Machine-learning estimates, not calculations

ZrSe3(001) with a HfN(100) overlayer | ML-predicted r2SCAN+rVV10 (remark: this method failed a lab check: work of separation) | interface separation energy: 1.7 J m⁻²
BAs(110) with a TeO3(0001) overlayer | ML-predicted r2SCAN+rVV10 | interface separation energy: 3.3 J m⁻²
NbRu(101) with a TaN(10-11) [P-62m] overlayer | ML-predicted r2SCAN+rVV10 | interface separation energy: 4 J m⁻²
Ta(110) in contact with monazite-structured LaPO4(010) | ML-predicted r2SCAN+rVV10 (remark: this method failed a lab check: a work of adhesion's change between two substrates) | work of interfacial separation per unit area: 0.9 J m⁻²
SrV2O6(100) with a Bi2Se3(0001) overlayer | ML-predicted r2SCAN+rVV10 | interface separation energy: 0.2 J m⁻²
C2/m Ni3Sn4(100) on Pm-3m PrB6(111) | ML-predicted r2SCAN+rVV10 | interface separation energy: 2.1 J m⁻²
Ni(110) with a Zr5Al3C(10-10) overlayer | ML-predicted r2SCAN+rVV10 | interface separation energy: 4.2 J m⁻²
Y2C3(100) with a LiPd(10-10) overlayer | ML-predicted r2SCAN+rVV10 | interface separation energy: 2.5 J m⁻²
Ba2NF(01-12) with a RbTmS2(0001) overlayer | ML-predicted r2SCAN+rVV10 | interface separation energy: 1.3 J m⁻²
Au(001) in contact with δ-MoN-structured MoN(10−11) | ML-predicted r2SCAN+rVV10 (remark: this method has passed no lab check, and failed one on pairs that react) | work of interfacial separation per unit area: 2.5 J m⁻²
Rh(111) with a Zr2InN(0001) overlayer | ML-predicted r2SCAN+rVV10 | interface separation energy: 5.9 J m⁻²
Ag3Sn(100) with an Ir4Si5(001) overlayer | ML-predicted r2SCAN+rVV10 | interface separation energy: 2.2 J m⁻²
Si3Ge(210) [diamond structure (310)] with a tetragonal GeO2(100) overlayer | ML-predicted r2SCAN+rVV10 | interface separation energy: 1.1 J m⁻²
SrBr2(100) with a ZrTe2(0001) overlayer | ML-predicted r2SCAN+rVV10 (remark: this method failed a lab check: work of separation) | interface separation energy: 0.3 J m⁻²
MgAg(110) with a Ta2AlC(0001) overlayer | ML-predicted r2SCAN+rVV10 | interface separation energy: 3.4 J m⁻²
CaZn2As2(10-11) with a SrTl(110) overlayer | ML-predicted r2SCAN+rVV10 (remark: this method failed a lab check: work of separation) | interface separation energy: 0.8 J m⁻²
P42/mnm IrO2(101) on Fm-3m NaBr(110) | ML-predicted r2SCAN+rVV10 (remark: this method failed a lab check: work of separation) | interface separation energy: 0.8 J m⁻²
I-4 Cu2ZnSnSe4(100) on Pnma LaAsTe(001) | ML-predicted r2SCAN+rVV10 | interface separation energy: 1 J m⁻²
Co2Al9(011) with a CoGe2(110) overlayer | ML-predicted r2SCAN+rVV10 | interface separation energy: 2.9 J m⁻²
WSi2(001) with a Sn(110) overlayer | ML-predicted r2SCAN+rVV10 | interface separation energy: 1.7 J m⁻²
P63/mmc Mg(0001) on Fm-3m Li3Sb(110) | ML-predicted r2SCAN+rVV10 (remark: this method failed a lab check: work of separation) | interface separation energy: 0.8 J m⁻²
PdSe(100) with a ZnAs(001) overlayer | ML-predicted r2SCAN+rVV10 | interface separation energy: 1.5 J m⁻²
NdSb(100) with a Ru2B3(10-12) overlayer | ML-predicted r2SCAN+rVV10 | interface separation energy: 2.4 J m⁻²
ScAlO3(100) with a ThRh3(110) overlayer | ML-predicted r2SCAN+rVV10 (remark: this method failed a lab check: work of separation) | interface separation energy: 1.9 J m⁻²
cubic SrZrO3(100) with a Hf3Te2(001) overlayer | ML-predicted r2SCAN+rVV10 (remark: this method failed a lab check: work of separation) | interface separation energy: 0.5 J m⁻²
TaRu(110) with a Cr(110) overlayer | ML-predicted r2SCAN+rVV10 | interface separation energy: 4.6 J m⁻²
Pd(110) with an Ir2P(110) overlayer | ML-predicted r2SCAN+rVV10 | interface separation energy: 4.1 J m⁻²
SiGe(110) with an InAs(110) overlayer | ML-predicted r2SCAN+rVV10 | interface separation energy: 1.4 J m⁻²
WC(10-10) with a NiSb2(101) overlayer | ML-predicted r2SCAN+rVV10 | interface separation energy: 2.1 J m⁻²
Ta2GaC(0001) with a Zr5Si3(10-10) overlayer | ML-predicted r2SCAN+rVV10 | interface separation energy: 4.7 J m⁻²
Pm-3m YPt3(110) on Fm-3m YPo(100) | ML-predicted r2SCAN+rVV10 | interface separation energy: 2.9 J m⁻²
RhSi(111) with a Na(111) overlayer | ML-predicted r2SCAN+rVV10 | interface separation energy: 1.7 J m⁻²